## FeOI (P4/nmm, no. 129)
ML-r2SCAN results
electronic permittivity by r2SCAN: 6.87

## ScCu$_6$Au$_2$ intermetallic (Cmcm, no. 63)
ML-r2SCAN results
bulk modulus: 143 GPa

## SRO(010) [Pnma] on a potassium phosphide (0001) [P6$_3$/mmc] substrate, fit 2
ML-r²SCAN+rVV10 results
remark: this method failed a lab check
work of separation: 2.00 J/m²

## sodium zinc oxide (Na$_2$ZnO$_2$) (I4/mmm, no. 139)
ML-r2SCAN results
shear modulus: 26.5 GPa